Approximate values from a learned model for materials that may not exist:

According to ML-HSE06, Sr2N7O18 (P-1) has an electron effective mass of 14.4 m_e.
According to ML-r2SCAN+rVV10, Rb2Al2PaS6 (C2/m) has an electron effective mass of 4.4 m_e.
At the ML-r2SCAN level, RbLiTl2O2 (Cm) shows an electron effective mass of 0.49 m_e.
At the ML-r2SCAN+rVV10 level, Rb6SrCl8 (Fm-3m) shows an electron effective mass of 0.46 m_e.
According to ML-r2SCAN, Al8PtF27 (Pnma) has an electron effective mass of 18.7 m_e.
At the ML-r2SCAN level, NaLiCu2O4 (Cm) shows an electron effective mass of 1.14 m_e.
According to ML-r2SCAN+rVV10, BaCaZnSe3 (Cmcm) has an electron effective mass of 0.44 m_e.
At the ML-r2SCAN level, Cs2SmYS4 (Pmma) shows an electron effective mass of 0.53 m_e.
According to ML-r2SCAN, RaSe3 (P-421m) has an electron effective mass of 0.56 m_e.
According to ML-r2SCAN, FrKGeO3 (C2/c) has an electron effective mass of 0.38 m_e.
At the ML-r2SCAN+rVV10 level, Li2PbCl4 (C2/m) shows an electron effective mass of 0.74 m_e.
At the ML-r2SCAN level, ScNb2GaO8 (P21/c) shows an electron effective mass of 3.0 m_e.
According to ML-r2SCAN, RbSO2Br (Pmmn) has an electron effective mass of 0.82 m_e.
At the ML-r2SCAN+rVV10 level, PtAu2F8 (P-1) shows an electron effective mass of 2.64 m_e.
At the ML-r2SCAN+rVV10 level, C15H10Au2Rh2 (P-1) shows an electron effective mass of 1.16 m_e.
At the ML-r2SCAN+rVV10 level, K3Ca6Tl11Br2Cl24 (R3) shows an electron effective mass of 0.96 m_e.
At the ML-r2SCAN+rVV10 level, RbK5As2 (P3m1) shows an electron effective mass of 0.178 m_e.
According to ML-r2SCAN, Sr5Mo2N7 (P-1) has an electron effective mass of 1.54 m_e.
At the ML-r2SCAN+rVV10 level, KThSb2S6 (P21/c) shows an electron effective mass of 0.79 m_e.
At the ML-r2SCAN level, MnAgBi5S9 (P1) shows an electron effective mass of 0.37 m_e.
At the ML-r2SCAN+rVV10 level, C2H6N8O3Pb (P21/c) shows an electron effective mass of 4.6 m_e.
According to ML-r2SCAN, CaMo(CO3)(PO4) (P21) has an electron effective mass of 10.6 m_e.
According to ML-r2SCAN, Be2SeS (I-42d) has an electron effective mass of 0.39 m_e.
At the ML-r2SCAN+rVV10 level, Zr2NiPt3F18 (C2/m) shows an electron effective mass of 2.09 m_e.